Estimated by a model fitted to DFT

- Fm-3m HfC(100) on R-3c LaAlO3(01-12): surrogate r2SCAN+rVV10 (remark: this method failed a lab check: work of separation) work of separation 1.14 J/m²
- Pm-3m SrMg(110) on Cmcm VB(001): surrogate r2SCAN+rVV10 work of separation 2.21 J/m²
- Sn-terminated CaSnO₃ (010) (orthorhombic perovskite structure)/Cr (110) interface: surrogate r2SCAN+rVV10 (remark: this method failed a lab check: a work of adhesion's change between two substrates) work of separation 3.35 J/m²
- HoTe (100)/LaRh₂ (100) stack: surrogate r2SCAN+rVV10 work of separation 2.1 J/m²
- P63/mmc PtSb(10-11) on P63/mmc Zr(10-10): surrogate r2SCAN+rVV10 work of separation 3.85 J/m²
- Ti₂O (101̄0)/Mo₃Si (100) stack: surrogate r2SCAN+rVV10 work of separation 5.42 J/m²
- Hf₅Si₃ (0001)/Pt₃Ge₂ (101) stack: surrogate r2SCAN+rVV10 work of separation 4.18 J/m²
- Ta₅Ge₃ (110)/LiI (110) stack: surrogate r2SCAN+rVV10 (remark: this method failed a lab check: work of separation) work of separation 0.89 J/m²
- ZrN (100)/ZrRu (111) stack: surrogate r2SCAN+rVV10 work of separation 3.06 J/m²
- Im-3m Ra(100) on Cmce Bi2TeO6(010): surrogate r2SCAN+rVV10 (remark: this method failed a lab check: work of separation) work of separation 2.47 J/m²
- Fm-3m MgO(100) on F-43m ScAuSn(100): surrogate r2SCAN+rVV10 work of separation 0.57 J/m²
- Ti₅Si₃ (101̄0) (Mn5Si3 structure)/Pd (001) interface: surrogate r2SCAN+rVV10 (remark: this method has passed no lab check, and failed one on pairs that react) work of separation 4.78 J/m²
- TaO₂ (100)/V₃B₄ (001) stack: surrogate r2SCAN+rVV10 work of separation 3.31 J/m²
- P6/mmm FeSn(0001) on Fm-3m PtSn2(110): surrogate r2SCAN+rVV10 work of separation 2.14 J/m²
- Pm-3m YAg(111) on Fm-3m BaF2(110): surrogate r2SCAN+rVV10 (remark: this method failed a lab check: work of separation) work of separation 1.15 J/m²
- Cd (101̄1)/AuSn (0001) stack: surrogate r2SCAN+rVV10 work of separation 2.02 J/m²
- SmRh (100)/triclinic HfZrO₄ (101) [baddeleyite (-101)] stack: surrogate r2SCAN+rVV10 (remark: this method failed a lab check: work of separation) work of separation 2.26 J/m²
- C2/m TaSb2(20-1) on I-42m Cu2CdGeTe4(110): surrogate r2SCAN+rVV10 (remark: this method failed a lab check: work of separation) work of separation 0.81 J/m²
- tetragonal GeO₂ (110)/BaSnO₃ (110) stack: surrogate r2SCAN+rVV10 work of separation 1.04 J/m²
- PdSb₂ (111)/SrMg₂Sb₂ (0001) stack: surrogate r2SCAN+rVV10 (remark: this method failed a lab check: work of separation) work of separation 1.58 J/m²
- TiO₂ (001) (brookite structure)/Pb (001) interface: surrogate r2SCAN+rVV10 (remark: this method failed a lab check: a work of adhesion's change between two substrates) work of separation 0.44 J/m²
- I4/mcm Mo2B(211) on Fd-3m PrPt2(110): surrogate r2SCAN+rVV10 work of separation 3.65 J/m²
- PtSi (011)/In (101) stack: surrogate r2SCAN+rVV10 work of separation 1.63 J/m²
- P4/mmm CoPt(001) on I-42d CuGaSe2(110): surrogate r2SCAN+rVV10 (remark: this method failed a lab check: work of separation) work of separation 2.38 J/m²